# Estimates from a network trained on simulations for materials that may not exist (not calculations)

bismuth indate [#8] was studied in ML-DFT-r2SCAN, where its electron band mass equals 0.67 m0.

Ga2CoRhO6 [P2/m] was studied in ML-r2SCAN+U, where its electron band mass equals 2.05 m0.

ZnMn3(CO3)4 [R32] was studied in ML-r2SCAN+U, where its electron band mass equals 1.08 m0.

Ca₆SiO₈ [#216] was studied in ML-HSE06 with spin-orbit coupling where it matters, over all directions, where its electron band mass equals 0.50 m0.

Within ML-DFT-r2SCAN, barium indium niobate [#14] is found to have an electron band mass of 2.13 m0.

Within ML-r2SCAN+rVV10, C₁₃H₁₁NO [#2] is found to have an electron band mass of 5.5 m0.

strontium selenate [#11] was studied in ML-r2SCAN+U+rVV10, where its electron band mass equals 0.58 m0.

MgZnBeO₃ [#15] was studied in ML-DFT-r2SCAN, where its electron band mass equals 0.40 m0.